Estimates for ideal, clean interfaces

P63/mmc Hf(0001) on I4/mcm W5Si3(110) / ML-estimated r2SCAN+rVV10 / ideal work of separation 4.42 J/m^2
cubic AuZn(110)/orthorhombic Zn2SnO4(010) [spinel (110)] interface / ML-estimated r2SCAN+rVV10 (remark: this method failed a lab check: work of separation) / ideal work of separation 2.44 J/m^2
rutile RuO2(101)/hexagonal Be(0001) interface / ML-estimated r2SCAN+rVV10 / ideal work of separation 4.22 J/m^2
cubic V3Ge(100)/orthorhombic Ag3PS4(100) interface / ML-estimated r2SCAN+rVV10 (remark: this method failed a lab check: work of separation) / ideal work of separation 2.7 J/m^2
C40 TaGe2(0001)/hexagonal WSe2(0001) interface / ML-estimated r2SCAN+rVV10 (remark: this method failed a lab check: work of separation) / ideal work of separation 0.6 J/m^2
cubic YMg(100)/CaFe2O4-type SrIn2O4(001) interface / ML-estimated r2SCAN+rVV10 (remark: this method failed a lab check: work of separation) / ideal work of separation 2.61 J/m^2
Ag(111) on Al2SiO5(001) / ML-estimated r2SCAN+rVV10 (remark: this method failed a lab check: a work of adhesion's change between two substrates) / ideal work of separation 0.64 J/m^2
orthorhombic TcP3(100)/2H-AgAlO2(11-20) interface / ML-estimated r2SCAN+rVV10 / ideal work of separation 0.85 J/m^2